Calculated results with some random noise added

With approximate HSE06, we obtain for the In-vacancy pair (In$_{Ga}$–V$_{Ga}$) in wurtzite gallium nitride (remark: In_Ga–v_Ga(+1) can rearrange into a lower defect; In_Ga–v_Ga can rearrange into a lower defect) a (1+/0) CTL above the VBM of 0.27 eV.